the interface between crystalline Mo3ZrN4 and a-Al2O3, interfacial oxygen 7 nm⁻² was studied in ML-DFT-r2SCAN (remark: a learned potential made the glass), where its unrelaxed W_sep equals 3.1 J/m2. Within ML-DFT-r2SCAN, the interface between VW and a-ZrO2, interfacial oxygen 4.5 nm⁻² (remark: a learned potential made the glass) is found to have an unrelaxed W_sep of 3.6 J/m2. Within ML-DFT-r2SCAN, the interface between Os3Zn and a-Al2O3 (remark: a learned potential made the glass) is found to have an unrelaxed W_sep of 1.3 J/m2. the interface between Au3Nb and a-ZrO2, interfacial oxygen 7 nm⁻² was studied in ML-DFT-r2SCAN (remark: a learned potential made the glass), where its unrelaxed W_sep equals 3.3 J/m2. Within ML-DFT-r2SCAN, the interface between AlV and a-ZrO2 (remark: a learned potential made the glass) is found to have an unrelaxed W_sep of 2.2 J/m2. Within ML-DFT-r2SCAN, crystalline PtRe on amorphous Al2O3 (remark: a learned potential made the glass) is found to have an unrelaxed W_sep of 1.8 J/m2. Within ML-DFT-r2SCAN, the interface between crystalline HfYN2 and a-HfO2, interfacial oxygen 7 nm⁻² (remark: a learned potential made the glass) is found to have an unrelaxed W_sep of 4.1 J/m2. Within ML-DFT-r2SCAN, the interface between CoTa and a-Al2O3, interfacial oxygen 4.5 nm⁻² (remark: a learned potential made the glass) is found to have an unrelaxed W_sep of 2.5 J/m2.